Approximate values from a learned model for real and hypothetical materials.

[ML-r²SCAN on a learned potential's paths] Li10Ac3La2In5Se20 in I-42m, #121, migration of the actinium vacancy, ion charge: 1, path: the easiest: migration barrier = 2.01 eV
[ML-r²SCAN+rVV10] 1L GeS supported on ZrN(100): unrelaxed work of separation = 1.36 J/m²
[ML-r²SCAN+rVV10] Mn(C4H6N8)(N3)2 in P2_12_12_1, #19: hole mass = 14.3 m_e
[an ML model of the study of adsorption in HSE06+D4 (starting from r²SCAN's structures)] BiPdSe in P213, (100) surface: adsorption energy of N by HSE06+D4 = 2.29 eV
[ML-r²SCAN+rVV10] Cd4Se3S in Pmm2, #25: energy of formation = -0.73 eV/atom
[ML-r²SCAN] RbAgSnSr2 in P4mm, #99: energy of formation = -0.37 eV/atom
[an ML model of a learned potential] non-crystalline scandium silicon oxide (Sc0.83Si0.17O1.585): density = 3.63 g/cm³
[ML-r²SCAN] Pd in Fm-3m, dilute As solute: heat of solution from its element = -0.95 eV
[ML-r²SCAN] Y8Pt3PTe4 in R-3m, #166, (10-14)-oriented surface: adsorption energy of H by r2SCAN = -0.68 eV
[ML-r²SCAN+U] In3VO6 in R3, #146: predicted band gap = 0.75 eV
[ML-r²SCAN] PrMo2Si2N in P4/mmm, #123, (001)-oriented surface: adsorption energy of O by r2SCAN = -1.61 eV
[ML-r²SCAN+rVV10] BL NiNbS4 (remark: this method failed a lab check): work of separation = 0.349 J/m²